These calculated values have been blurred a little, so none is exact

quartz (SiO2) in P3221, Hf on Si's site next to interstitial O | approximate HSE06 | -1/-2 level relative to the VBM 4.47 eV
monoclinic HfO2, N at an interstitial site in the first coordination shell of the Nb_Hf substitutional defect | approximate HSE06 (remark: Nb_Hf–N_i can rearrange into a lower defect) | E(+4/+3) − E_VBM 1.26 eV
h-BN in P63/mmc, O_N-Si_B pair | approximate HSE06 | transition level for +1/0 relative to the VBM 2.59 eV